formula	method	remark	Young's modulus [GPa]
hafnium aluminum oxynitride glass (Al/(Hf+Al) = 0.19, N/(N+O) = 0.5)	ML-r²SCAN+rVV10	a learned potential made the glass	168
amorphous Ti79Si21 oxide	ML-r²SCAN+rVV10	a learned potential made the glass	103
Fe0.8Ta0.08Si0.07B0.05 glass	ML-r2SCAN meta-GGA	a learned potential made the glass; the modulus is about 15% above a fully relaxed glass's	152
Fe0.61Mo0.15B0.24 glass	ML-r2SCAN meta-GGA	a learned potential made the glass; the modulus is about 15% above a fully relaxed glass's	186
Ta0.24B0.76 glass	ML-r2SCAN meta-GGA	a learned potential made the glass; the modulus is about 15% above a fully relaxed glass's	275
Zr0.42N0.36H0.22 glass (2.543 g/cc)	ML-r²SCAN+rVV10	a learned potential made the glass	188
amorphous Ag12Si65Ge23	ML-r²SCAN+rVV10	a learned potential made the glass	92
Ni0.39Fe0.27B0.34 glass	ML-r2SCAN meta-GGA	a learned potential made the glass; the modulus is about 15% above a fully relaxed glass's	179
Ge0.1Sb0.09Se0.4S0.41 glass	ML-r²SCAN+rVV10	a learned potential made the glass	13
Al0.08Ge0.27Te0.65 glass	ML-r²SCAN+rVV10	a learned potential made the glass	23
Si0.14B0.52C0.18O0.16 glass (2.024 g/cc)	ML-r²SCAN+rVV10	a learned potential made the glass	146
amorphous Ni55Ti32B9Si4	ML-r2SCAN meta-GGA	a learned potential made the glass; the modulus is about 15% above a fully relaxed glass's	134
Fe0.63Ga0.19Zr0.05B0.13 glass	ML-r2SCAN meta-GGA	a learned potential made the glass; the modulus is about 15% above a fully relaxed glass's	133
amorphous Zr76Hf24 oxynitride with 22% N	ML-r²SCAN+rVV10	a learned potential made the glass	149
amorphous Sn84Ge10In6 oxide	ML-r²SCAN+rVV10	a learned potential made the glass	122
W0.18Ge0.37Se0.45 glass	ML-r²SCAN+rVV10	a learned potential made the glass	40
Sn0.45Zn0.32Ga0.23O1.56 glass	ML-r²SCAN+rVV10	a learned potential made the glass	119
As0.16Te0.32Se0.52 glass	ML-r²SCAN+rVV10	a learned potential made the glass	16
Si0.68Sr0.2Al0.12O1.74 glass	ML-r²SCAN+rVV10	a learned potential made the glass	66
Mg0.5Ca0.33Zr0.17 glass	ML-r2SCAN meta-GGA	a learned potential made the glass; the modulus is about 15% above a fully relaxed glass's	31
Si0.63P0.21B0.16O2.02 glass	ML-r²SCAN+rVV10	a learned potential made the glass	54
Ag0.18Al0.08Te0.66Se0.08 glass	ML-r²SCAN+rVV10	a learned potential made the glass	29
Al0.46As0.13Se0.41 glass	ML-r²SCAN+rVV10	a learned potential made the glass	46
Ni0.44Ge0.3As0.26 glass	ML-r²SCAN+rVV10	a learned potential made the glass	73
amorphous Si71H17Sr12 at 2.329 g/cm³	ML-r²SCAN+rVV10	a learned potential made the glass	85
P0.61Sn0.2B0.19O2.21 glass	ML-r²SCAN+rVV10	a learned potential made the glass	57
amorphous Ge55Hf27Sc18 oxide	ML-r²SCAN+rVV10	a learned potential made the glass	94
Nb0.27Si0.47N0.05H0.21 glass (2.369 g/cc)	ML-r²SCAN+rVV10	a learned potential made the glass	143
Sr0.29Cu0.28Ti0.24B0.19 glass	ML-r2SCAN meta-GGA	a learned potential made the glass; the modulus is about 15% above a fully relaxed glass's	38
Hf0.63Al0.25Zr0.12O1.88 glass	ML-r²SCAN+rVV10	a learned potential made the glass	152
amorphous C72Y23H5 at 2.376 g/cm³	ML-r²SCAN+rVV10	a learned potential made the glass	176
Co–Nb–Si glass (70 at.% Co, 10 at.% Nb and 20 at.% Si)	ML-r2SCAN meta-GGA	a learned potential made the glass; the modulus is about 15% above a fully relaxed glass's	176